formula	symmetry	case	method	result
cubic SbRuS₃	Pm3̄m, #221	-	ML-r²SCAN	shear modulus μ 44.8 GPa
In3Ni7Zn2	R-3m	neutral Ni vacancy, Ni-rich	ML-r²SCAN	formation enthalpy 0.61 eV